Estimates, from a fitted model

For each compound: ML-estimated Debye temperature [kelvin]; ML-estimated formation enthalpy [eV/atom]; ML-estimated mean atomic volume [Å³]; ML-estimated highest optical phonon frequency [cm⁻¹]
Ho2In5Sn | 194 -0.50 24.5 160
Tb0.4Sr0.6Pd3P | 233 -0.91 17.17 329
BiGe0.4Sn0.6 | 145 -0.03 29.4 155
AgS2 | 238 -0.09 19.64 481
Lu3Pt0.1Au0.9 | 169 -0.54 25.5 158
BaZnAsI | 199 -1.19 31.4 211
ZrVAs | 430 -0.95 16.56 307
VInCu2 | 259 0.01 14.46 230
Na2Al0.9Cu17.1Ge17 (space group P31m, No. 157) | 332 -0.07 15.75 334
SrIn2Au1.95Cd0.05 (space group Pnma) | 164 -0.55 24.1 159
ScBiPt | 234 -1.01 22.0 196
Er12Fe2In3 | 211 -0.33 26.1 192
LaAl4NiC2 | 530 -0.49 14.84 615
W1.65Pt1.35 | 362 -0.23 15.24 214
ZrHfNiVSi | 377 -0.68 16.14 376
BaRh2Bi2 (space group P21/m) | 153 -0.53 25.1 192
Nb0.54Te2Mo0.46 | 181 -0.41 25.6 281
Nb4Si3Er16 | 221 -0.34 25.7 273
NdBi2 | 159 -0.79 30.3 121
ErRuGe | 295 -0.77 18.03 258
MgTiCo2Bi2 | 258 -0.22 19.17 320
Ce3Cd4Pt3 | 180 -0.78 22.9 163
Cu0.95Ni0.05 | 351 0.00 11.70 268
Ba3CdS4 | 232 -1.99 29.0 258
Tl0.6Bi1.4Te2Se | 148 -0.25 31.9 154
CuO3Br | 245 -0.29 14.58 805
NbInNi2 | 231 -0.25 14.50 206
Ba2MgAs2 | 214 -1.18 31.7 250
NaCuMoAuO6 | 275 -1.33 13.71 900
NiPd2In (space group Fm-3m) | 267 -0.37 14.89 214
BaSi2Ir2 (space group P2_1/m, No. 11) | 282 -0.85 20.2 430
Ta8H6Te | 299 -0.20 12.08 1434